Estimated by a model fitted to DFT

tetragonal FePt (001)/tetragonal SrNb4O6 (001)
functional: estimated r²SCAN+rVV10
work of separation W_sep: 1.72 J/m^2

orthorhombic RuP2 (101)/cubic InAs (100)
functional: estimated r²SCAN+rVV10
work of separation W_sep: 2.19 J/m^2

cubic Ir2P (110)/cubic PdGa (110)
functional: estimated r²SCAN+rVV10
work of separation W_sep: 3.17 J/m^2

C2/c SnNb2O6(100) on P63/mmc WS2(0001)
functional: estimated r²SCAN+rVV10
work of separation W_sep: 0.22 J/m^2

cubic LiTl (110)/cubic Cu (100)
functional: estimated r²SCAN+rVV10
work of separation W_sep: 2.09 J/m^2

trigonal La2O3 (0001)/tetragonal Ga2Te5 (100)
functional: estimated r²SCAN+rVV10
work of separation W_sep: 0.4 J/m^2

hexagonal Ti5Si3 (10-10)/cubic LaZn (110)
functional: estimated r²SCAN+rVV10
work of separation W_sep: 2.8 J/m^2

Ba (110)–pseudobrookite-type Ta3N5 (011) interface
functional: estimated r²SCAN+rVV10
remark: this method failed its lab check
work of separation W_sep: 1.97 J/m^2

cubic V3Ge (100)/tetragonal AgTaF6 (001)
functional: estimated r²SCAN+rVV10
remark: this method failed a lab check: work of separation
work of separation W_sep: 1.46 J/m^2

Ti (0001)–spinel-type MgGa2O4 (001) interface
functional: estimated r²SCAN+rVV10
remark: this method failed a lab check: a work of adhesion's change between two substrates
work of separation W_sep: 2.59 J/m^2

Fd-3m Ge(110) on Fm-3m CdF2(110)
functional: estimated r²SCAN+rVV10
work of separation W_sep: 1.36 J/m^2

P4/mmm CoPt(001) on Pm-3m YZn(100)
functional: estimated r²SCAN+rVV10
work of separation W_sep: 3.93 J/m^2